Q: What does ML-r²SCAN+rVV10 give for a film of rhombohedral LaCuO2(01-12) on hexagonal GaN(11-20) (remark: this method failed a lab check)?
A: The work of separation is 1.35 J/m².

Task: estimate the ML-r²SCAN with hybrid band edges result for amorphous Zn0.6Ti0.4O1.4 on GaN (remark: a learned potential made the glass; this method failed a lab check).
Answer: electron barrier 0.93 eV

Task: estimate the ML-r²SCAN+rVV10 result for a Ge2P6Sr5(100) slab [No. 55] (from the bulk band edges).
Answer: ionization energy 2.78 eV

Task: estimate the ML-r2SCAN meta-GGA result for an Al2Cr3Fe3GaO12(110) slab [No. 74].
Answer: ionization energy 3.82 eV

Q: What does ML-r²SCAN+rVV10 with HSE06 band edges give for In(101)/1L-GaTe (remark: this method failed a lab check)?
A: The electron barrier is 0.41 eV.

Task: estimate the ML-r²SCAN with hybrid band edges result for a-Al0.5Pr0.5O0.91N0.39 in contact with GaN (remark: a learned potential made the glass; this method failed a lab check; 4f levels left out).
Answer: electron barrier 1.33 eV

Task: estimate the ML-HSE06 hybrid DFT result for As on Ge's site in Ge4TeS3 [P42212] (remark: further charges may be stable).
Answer: transition level above valence band (+1/0) 0.82 eV

Q: What does ML-r²SCAN+rVV10 give for melt-quenched amorphous Sb0.45Ge0.24Se0.19Te0.12 (remark: a learned potential made the glass)?
A: The density is 5.62 g/cm³.

Task: estimate the ML-r2SCAN meta-GGA result for a Ba2CdO3(105) slab [No. 71].
Answer: surface energy 0.55 J/m2

Q: What does ML-r²SCAN+rVV10 give for a film of tetragonal Mo5Si3(100) on tetragonal Ba4Sb2O(001) (remark: this method failed a lab check)?
A: The work of separation is 1.54 J/m².

Task: estimate the ML-r2SCAN meta-GGA result for CaFe on amorphous ZrO2 (remark: a learned potential made the glass; this method failed a lab check).
Answer: effective work function 3.53 eV

Q: What does ML-HSEsol give for AlKMg2Se4 [No. 121] (remark: without LO-TO splitting)?
A: The highest zone-center phonon frequency is 384 cm-1.

Task: estimate the ML-HSE06 hybrid DFT result for an O_N center in NNbO [No. 14] (remark: further charges may be stable).
Answer: transition level above valence band (+1/0) 2.71 eV

Task: estimate the ML-r2SCAN meta-GGA result for Mg2Be17 [P63/mmc].
Answer: plasma frequency 4.32 eV

Task: estimate the ML-r²SCAN with HSE06's shift result for melt-quenched amorphous Ta0.41Ca0.41Si0.18O1.79 (remark: a learned potential made the glass; this method failed a lab check).
Answer: estimated Tauc gap 5.18 eV

Q: What does an ML model of the study of adsorption in HSE06 (starting from r²SCAN's structures) give for a Cd2GeHgS4(102) slab [No. 121]?
A: The adsorption energy of F by HSE06 is 0.35 eV.